Estimates, from a fitted model

Answer: the room-temperature ML-estimated atomic volume Ω of Ba2 Mg1 Te3 is 37 Å³.
Worth remembering: Cl13 H11 N2 O6 Zn6 has an ML-estimated mean atomic volume of 15.53 Å^3.
Lab notebook, p. 12: Au6 F2 H8 N2 O9, ML-estimated volume per atom V₀ = 12.59 Å³ per atom
TbH6Au3C6N6O3 displays an ML-estimated atomic volume of 14.40 Å³.
The ML-estimated volume per atom associated with Lu1 Na2 O4 is 13.85 Å³ per atom.
So the ML-estimated atomic volume of Fe1 H8 O14 P2 V2 is 9.85 Å³.